Ca2SiO4 (space group I4/mmm), (001) surface, from the bulk band edges by ML-r²SCAN → ionization potential 4.1 eV
YAlCO (space group P63mc), (10-10) surface, from the bulk band edges by ML-r²SCAN → ionization potential 3.9 eV
(010) Ti3O4 surface (space group C2/m, no. 12), from the bulk band edges by ML-r2SCAN+U → ionization potential 3.1 eV
(110) BiSnMoO6 surface (space group P4_2nm, no. 102), from the bulk band edges by ML-HSE → ionization potential 6.1 eV
(011) Ba2U6Ta4Zn3O30 surface (space group P1, no. 1), from the bulk band edges by ML-r2SCAN+U → ionization potential 5.5 eV
(101) LiIn5Te8 surface (space group P-42m, no. 111), from the bulk band edges by ML-r2SCAN+rVV10 → ionization potential 5.6 eV
(100) CaYBSe4 surface (space group C2/m, no. 12), from the bulk band edges by ML-r²SCAN → ionization potential 5.4 eV
(01-12) Ba3N2 surface (space group R-3c, no. 167), from the bulk band edges by ML-r²SCAN → ionization potential 2.0 eV
(010) RuAsSe surface (space group P2_1/c, no. 14), from the bulk band edges by ML-r²SCAN → ionization potential 5.4 eV
(102) NbSn4W7O24 surface (space group P2_1, no. 4), from the bulk band edges by ML-HSE → ionization potential 5.8 eV
(101) Hf4Fe2Cu9O16 surface (space group Amm2, no. 38), from the bulk band edges by ML-r2SCAN+U → ionization potential 5.0 eV
(001) NaAgSn6Bi6O23 surface (space group P-1, no. 2), from the bulk band edges by ML-HSE → ionization potential 6.4 eV
Li5NCl2 (space group Immm), (100) surface, from the bulk band edges by ML-HSE → ionization potential 4.6 eV
C10H12I10S8 (space group P-1), (010) surface, from the bulk band edges by ML-HSE → ionization potential 5.6 eV
(001) SrGa2O4 surface (space group Pnma, no. 62), from the bulk band edges by ML-r²SCAN → ionization potential 5.3 eV
(010) PbTiO3 surface (space group P2/c, no. 13), from the bulk band edges by ML-HSE → ionization potential 6.0 eV